crystal, symmetry, functional, remark, magnetisation [T]
Cd1 Co1 Cu1 Sb3 Zn2, P1, ML-r2SCAN+rVV10, -, 0.006
Zr4Ti3Cr3Pt3, P3m1, ML-DFT (r2SCAN), -, 0.022
Fe1 Mg1 Sn1, Pnma, ML-DFT (r2SCAN), -, 0.000
Co2 Zn1, Fd-3m, ML-DFT (r2SCAN), -, 1.094
Mo2 Si6 Zn1, C2/m, ML-DFT (r2SCAN), -, 0.014
Mo2 Ni21 Sc6, Fm-3m, ML-DFT (r2SCAN), -, 0.048
Co1 In1 Nd1, P4/nmm, ML-r2SCAN+rVV10, 4f moments left out, 0.001
Ir6 O36 Sc17 Sn1, P1, ML-DFT (r2SCAN), -, 0.017
Ru13Zn11, Cmcm, ML-DFT (r2SCAN), -, 0.051
Be1 Bi4 Ni3 O10, P1, ML-r2SCAN+U+rVV10, -, 0.000
Ti3VS6, R-3, ML-r2SCAN+rVV10, -, 0.041
F21 Lu1 Pb3 Pu2, P-1, ML-r2SCAN+U, -, 0.120